# ML estimates for possibly hypothetical materials (not calculations)

According to ML-r²SCAN+rVV10 and r²SCAN, SrCaMgAs2 in No. 36 has a highest polar longitudinal frequency of 322 cm-1.